Neural-network predictions for possibly hypothetical materials:

Calculations on the Zn0.375Cd0.625Se/ZnSe0.5Te0.5 heterojunction, strained to Zn0.625Cd0.375Se (001) with ML-HSE06 + spin-orbit coupling (remark: this method failed a lab check) yield a conduction band lineup (second layer measured from the first layer) of 0.9 eV.

Calculations on the InAs0.4375P0.5625/AlAs0.5625P0.4375 heterojunction, strained to GaAs (001) with ML-HSE06 + spin-orbit coupling (remark: this method failed a lab check) yield a conduction band lineup (second layer measured from the first layer) of 0.3 eV.

With ML-HSE06 + spin-orbit coupling, we obtain for the Al0.375Ga0.625Sb/In0.125Al0.875As0.125Sb0.875 heterojunction, strained to GaSb (001) (remark: this method failed a lab check) a conduction band lineup (second layer measured from the first layer) of 0.1 eV.

Calculations on the InAs/Al0.5625Ga0.4375As0.25Sb0.75 heterojunction, strained to In0.9375Ga0.0625As (110) with ML-HSE06 + spin-orbit coupling (remark: this method failed a lab check) yield a conduction band lineup (second layer measured from the first layer) of 1.2 eV.